Within ML-RPBE, the (111) face of GeN (space group Cmc21, No. 36) is found to have an adsorption energy of H by RPBE of -0.8 eV.

The (100) surface of Ni7InAs2 (space group I4/mmm) was studied in ML-RPBE, where its adsorption energy of CO by RPBE equals -1.8 eV.

Within an ML model of the study of adsorption in HSE06+D4 (starting from r2SCAN's structures), the (10-10) face of TiP (space group P63/mmc, No. 194) is found to have an adsorption energy of CO by HSE06+D4 of -1.1 eV.

Within an ML model of the study of adsorption in HSE06+D4 (starting from r2SCAN's structures), the (110) face of BeW2 (space group Fd-3m, No. 227) is found to have an adsorption energy of O by HSE06+D4 of -2.4 eV.

The (10-13) face of In2SnBiP2N7 (space group P-3m1, No. 164) was studied in ML-BEEF-vdW, on RPBE's structures, where its adsorption energy of O by BEEF-vdW equals 0.7 eV.

The (131) face of Rh3SnBi2 (space group Cmcm, No. 63) was studied in ML-r²SCAN, where its adsorption energy of H by r2SCAN equals -0.6 eV.

The (110) face of Al2GaSb (space group I-42d, No. 122) was studied in ML-RPBE, where its adsorption energy of CO by RPBE equals -0.4 eV.

Within an ML model of the study of adsorption in HSE06 (starting from r2SCAN's structures), the (170) face of Sc2Y3 (space group Cmcm, No. 63) is found to have an adsorption energy of OH by HSE06 of -2.8 eV.

Within an ML model of the study of adsorption in HSE06 (starting from r2SCAN's structures), the (100) face of NdIn5O8 (space group P4332, No. 212) is found to have an adsorption energy of F by HSE06 of 0.2 eV.

The (11-21) surface of SrLuYO4 (space group P-6) was studied in ML-BEEF-vdW, on RPBE's structures, where its adsorption energy of O by BEEF-vdW equals 0.8 eV.

Within ML-RPBE, the (10-11) face of LiIn6Ni6 (space group P6/mmm, No. 191) is found to have an adsorption energy of H by RPBE of -0.4 eV.

The (0001) face of Rb2TiW3O12 (space group R-3m, No. 166) was studied in an ML model of the study of adsorption in HSE06 (starting from r2SCAN's structures), where its adsorption energy of OH by HSE06 equals 1.7 eV.